Estimated by a model fitted to DFT

Nb4N5(001) [I4/m]/TbZn(100) [Pm-3m] interface by ML-estimated r²SCAN+rVV10 → work of separation 3.19 J/m²
P21/c MoO2(10-1) on P6222 NbGe2(0001) by ML-estimated r²SCAN+rVV10 → work of separation 1.64 J/m²